Surrogate-model predictions

surrogate HSE run on Cu2O (Pn-3m), complex of a Cl atom occupying an O lattice site and a B atom occupying a Cu lattice site finished: E_bind (positive means attraction) for B(Cu)^× + Cl(O)^• -> (B(Cu)–Cl(O))^• = 1.21 eV
ML-predicted HSE run on monoclinic HfO2 (P2_1/c), complex of a N atom occupying an O lattice site and a Lu atom occupying a Hf lattice site finished: E_bind (positive means attraction) for Lu(Hf)′ + N(O)^••• -> (Lu(Hf)–N(O))^•• = 1 eV
ML-predicted HSE run on wurtzite AlN (P63mc), C on Al's site next to Mo on Al's site finished: E_bind (positive means attraction) for neutral defects = 1.46 eV
ML-HSE run on zinc-blende GaAs (F-43m), Sc on Ga's site next to interstitial N finished: E_bind (positive means attraction) for Sc(Ga)^× + N(i)^• -> (Sc(Ga)–N(i))^• = 0.38 eV